Task: estimate the ML-r²SCAN result for monoclinic RbMgBS3 [P21/c].
Answer: formation energy per atom -1.18 eV/atom

Q: What does ML-r²SCAN give for monoclinic ordered CuTe0.5S1.5 [Cc]?
A: The formation energy per atom is -0.13 eV/atom.

Task: estimate the ML-r2SCAN+rVV10 result for rhombohedral NaIrSe2 [R-3m].
Answer: formation energy per atom -0.72 eV/atom

Q: What does ML-r2SCANh give for trigonal Lu18Mo2SeO36 [P-3]?
A: The formation energy per atom is -3.47 eV/atom.

Q: What does ML-r2SCAN+rVV10 give for Ca5Bi3O [I4/mcm]?
A: The formation energy per atom is -1.53 eV/atom.

Q: What does ML-r²SCAN give for tetragonal YNi2Ge3 [I4/mmm]?
A: The formation energy per atom is -0.58 eV/atom.

Task: estimate the ML-r2SCAN+U result for orthorhombic Bi7PMn3AsO24 [Cmme].
Answer: formation energy per atom -1.46 eV/atom

Q: What does ML-r²SCAN give for monoclinic Mg4RhBi [Pc]?
A: The formation energy per atom is -0.31 eV/atom.

Q: What does ML-r2SCAN+rVV10 give for tetragonal MgPNS2 [I41cd]?
A: The formation energy per atom is -0.84 eV/atom.

Task: estimate the ML-r²SCAN result for tetragonal LaTaCuGa2 [P4/nmm].
Answer: formation energy per atom -0.38 eV/atom

Q: What does ML-r²SCAN give for monoclinic Na2Rh2NpS6 [C2/m]?
A: The formation energy per atom is -1.18 eV/atom.

Q: What does ML-HSE give for KLaW2O8 [C2/m]?
A: The formation energy per atom is -2.59 eV/atom.

Task: estimate the ML-r²SCAN result for Y4Be6In15Pd14 [C2/m].
Answer: formation energy per atom -0.59 eV/atom

Task: estimate the ML-r²SCAN result for rhombohedral Ti7Ag3Pd2Ru14 [R3].
Answer: formation energy per atom -0.26 eV/atom

Q: What does ML-r2SCAN+rVV10 give for cubic Cs2NpS4 [Pm-3m]?
A: The formation energy per atom is -1.45 eV/atom.

Task: estimate the ML-r²SCAN result for monoclinic InVO2 [C2/m].
Answer: formation energy per atom -1.98 eV/atom

Q: What does ML-r²SCAN give for Al6FeAu2 [P-62m]?
A: The formation energy per atom is -0.23 eV/atom.

Task: estimate the ML-r²SCAN result for trigonal LiWVO6 [P312].
Answer: formation energy per atom -2.35 eV/atom

Task: estimate the ML-r²SCAN result for tetragonal Mg12Ni3In [P4/mmm].
Answer: formation energy per atom -0.03 eV/atom

Task: estimate the ML-r2SCAN+rVV10 result for tetragonal Y3Ti6MnN6 [I4/mcm].
Answer: formation energy per atom -1.59 eV/atom

Task: estimate the ML-r²SCAN result for VIn6AsO14 [C2].
Answer: formation energy per atom -1.85 eV/atom

Q: What does ML-HSE give for monoclinic AlLu2TaO6 [P21/c]?
A: The formation energy per atom is -3.19 eV/atom.

Q: What does ML-r2SCAN+rVV10 give for monoclinic C13H17BrClVO2 [P21]?
A: The formation energy per atom is -0.27 eV/atom.

Q: What does ML-r²SCAN give for monoclinic Rb3NaLiAl3TiF18 [Cm]?
A: The formation energy per atom is -3.62 eV/atom.

Q: What does ML-r2SCAN+rVV10 give for monoclinic C8H4Br6 [C2/c]?
A: The formation energy per atom is 0.08 eV/atom.

Q: What does ML-r2SCAN+rVV10 give for triclinic RhB26N27 [P1]?
A: The formation energy per atom is -1.28 eV/atom.

Q: What does ML-r²SCAN give for Sn3Sc15Te19 [P21/m]?
A: The formation energy per atom is -1.29 eV/atom.

Task: estimate the ML-r²SCAN result for hexagonal Hf2OPo [P63/mmc].
Answer: formation energy per atom -1.26 eV/atom

Task: estimate the ML-r²SCAN result for monoclinic HgCr2S4 [C2].
Answer: formation energy per atom -0.79 eV/atom

Task: estimate the ML-r2SCAN0 result for monoclinic Ba2Cd(BO3)2 [C2/m].
Answer: formation energy per atom -2.74 eV/atom

Q: What does ML-r2SCAN+rVV10 give for Li4HfS4 [I-42m]?
A: The formation energy per atom is -1.55 eV/atom.

Q: What does ML-r²SCAN give for monoclinic Ca3ZnSi2 [P21/m]?
A: The formation energy per atom is -0.50 eV/atom.